MgCu2(110)/BeSiN2(010) Schottky contact | ML-r2SCAN+rVV10 with HSE06 band edges (remark: this method failed a lab check) | electron barrier: 3.49 eV
RuB2(110)/ZnTe(110) Schottky contact | ML-r2SCAN+rVV10 with HSE06 band edges (remark: this method failed a lab check) | electron barrier: 0.89 eV
PdTe(10-10)/RbH(100) Schottky contact | ML-r2SCAN+rVV10 with HSE06 band edges (remark: this method failed a lab check) | electron barrier: 3.39 eV
Pm-3m NiAl(110) on I-42d MgGeP2(001) | ML-r2SCAN+rVV10 with HSE06 band edges (remark: this method failed a lab check) | electron barrier: 1.17 eV
TiB2(10-11)/PbPo(100) Schottky contact | ML-r2SCAN+rVV10 with HSE06 band edges (remark: this method failed a lab check) | electron barrier: -0.39 eV
Li(110)/Mg3Sb2(0001) Schottky contact | ML-r2SCAN+rVV10 with HSE06 band edges (remark: this method failed a lab check) | electron barrier: -0.18 eV
Fm-3m ZrB12(110) on Pnma SrSc2O4(001) | ML-r2SCAN+rVV10 with HSE06 band edges (remark: this method failed a lab check) | electron barrier: 1.34 eV
Cmcm CrB(010) on Pm-3m BaZrO3(100) | ML-r2SCAN+rVV10 with HSE06 band edges (remark: this method failed a lab check) | electron barrier: 1.53 eV
Nb4AlC3(0001)/ferroelectric orthorhombic HfO2(100) Schottky contact | ML-r2SCAN+rVV10 with HSE06 band edges (remark: this method failed a lab check) | electron barrier: 1.53 eV
SrNbO3(010)/Rb2Te(111) Schottky contact | ML-r2SCAN+rVV10 with HSE06 band edges (remark: this method failed a lab check) | electron barrier: 0.07 eV
P63/mmc NiAs(10-10) on R-3c AlF3(01-12) | ML-r2SCAN+rVV10 with HSE06 band edges (remark: this method failed a lab check) | electron barrier: 2.77 eV
VNi3(112)/InSe(0001) [P63/mmc] Schottky contact | ML-r2SCAN+rVV10 with HSE06 band edges (remark: this method failed a lab check) | electron barrier: 0.13 eV